Surrogate-model predictions

Fm-3m LaMg3(110) on P-43m Cu3NbS4(100) by ML-predicted r²SCAN+rVV10 (remark: this method failed a lab check: work of separation) => work of separation 1.31 J/m²
NbPd3 (001)/Ni3Sn4 (001) by ML-predicted r²SCAN+rVV10 => work of separation 3.34 J/m²
SrMg (111)/ZrRu (100) by ML-predicted r²SCAN+rVV10 => work of separation 3.27 J/m²
TiN (001)/TaSi2 (0001) (C40 structure) interface by ML-predicted r²SCAN+rVV10 (remark: this method has passed no lab check, and failed one on pairs that react) => work of separation 2.42 J/m²
CuAu (001)/Mo2B (101) by ML-predicted r²SCAN+rVV10 => work of separation 4.42 J/m²
YCo5 (11-21)/RuAs2 (101) by ML-predicted r²SCAN+rVV10 (remark: this method failed a lab check: work of separation) => work of separation 3.36 J/m²
Pn-3m Ag2O(110) on Fddd Ag2SO4(011) by ML-predicted r²SCAN+rVV10 => work of separation 1.09 J/m²
SrSn (010)/ScAl3 (111) by ML-predicted r²SCAN+rVV10 => work of separation 1.12 J/m²
R-3 Ba2BiSbO6(11-20) on P-4m2 AlInAs2(112) [zincblende (110)] by ML-predicted r²SCAN+rVV10 => work of separation 1.13 J/m²
ZrB2 (0001)/TaSi2 (0001) by ML-predicted r²SCAN+rVV10 => work of separation 4.93 J/m²
YScO3 (100)/NaMgF3 (001) by ML-predicted r²SCAN+rVV10 => work of separation 2.15 J/m²
Ca (111)/Ru (10-10) by ML-predicted r²SCAN+rVV10 => work of separation 2.93 J/m²
TiB (001)/Ba2ZnN2 (101) by ML-predicted r²SCAN+rVV10 (remark: this method failed a lab check: work of separation) => work of separation 2.21 J/m²
K2S (111)/CdF2 (111) by ML-predicted r²SCAN+rVV10 => work of separation 0.35 J/m²
Pm-3m YZn(100) on I4/mcm Cr5B3(001) by ML-predicted r²SCAN+rVV10 => work of separation 3.93 J/m²
Nb3Al2C (110)/Pt (110) by ML-predicted r²SCAN+rVV10 => work of separation 5.51 J/m²
C2/m NbAs2(001) on Pm-3m BaSnO3(110) by ML-predicted r²SCAN+rVV10 (remark: this method failed a lab check: work of separation) => work of separation 2.78 J/m²
P6/mmm BaAg5(10-10) on R-3m CuRhO2(01-12) by ML-predicted r²SCAN+rVV10 (remark: this method failed a lab check: work of separation) => work of separation 2.07 J/m²
SbI3 (0001)/hexagonal ZnS (10-10) [4H polytype] by ML-predicted r²SCAN+rVV10 => work of separation 0.23 J/m²
Rh(111) on Al-ended Ti3AlC2(0001) (312 MAX structure) by ML-predicted r²SCAN+rVV10 (remark: this method has passed no lab check, and failed one on pairs that react) => work of separation 4.95 J/m²
Ti (10-11)/FeAs2 (010) by ML-predicted r²SCAN+rVV10 (remark: this method failed a lab check: work of separation) => work of separation 4.23 J/m²
Pb(111) on NiSi2(110) (fluorite structure) by ML-predicted r²SCAN+rVV10 (remark: this method has passed no lab check, and failed one on pairs that react) => work of separation 1.21 J/m²
Cr (110)/SiO2 (001) (α-cristobalite structure) interface by ML-predicted r²SCAN+rVV10 (remark: this method failed a lab check: a work of adhesion's change between two substrates) => work of separation 2.47 J/m²
Pm-3m ZrRu(100) on Pnma TiSi(210) by ML-predicted r²SCAN+rVV10 => work of separation 4.11 J/m²
P63/mmc Zr(10-10) on P-3m1 MgI2(01-11) by ML-predicted r²SCAN+rVV10 (remark: this method failed a lab check: work of separation) => work of separation 1.17 J/m²
TiAl (110)/Ru2B3 (10-12) by ML-predicted r²SCAN+rVV10 => work of separation 4.45 J/m²
V6C5 (0001)/CaF2 (111) by ML-predicted r²SCAN+rVV10 (remark: this method failed a lab check: work of separation) => work of separation 0.8 J/m²
ErMg (110)/Ta5N6 (0001) by ML-predicted r²SCAN+rVV10 => work of separation 2.91 J/m²
Ru2Si (010)/Pd16S7 (110) by ML-predicted r²SCAN+rVV10 => work of separation 3.14 J/m²
CoGe (100)/ZrIr3 (100) by ML-predicted r²SCAN+rVV10 => work of separation 3.95 J/m²
SrCaSn (100)/Sr2TiO4 (001) by ML-predicted r²SCAN+rVV10 => work of separation 0.68 J/m²
FeAs2 (010)/BiNbO4 (010) by ML-predicted r²SCAN+rVV10 => work of separation 0.28 J/m²